Task: estimate the ML model of a dielectric-dependent hybrid with spin–orbit coupling result for the BaZrO3/SrSnO3 heterojunction on a (001) BaSnO3 substrate (remark: this method failed a lab check).
Answer: conduction-band edge of SrSnO3 above that of BaZrO3 -1.5 eV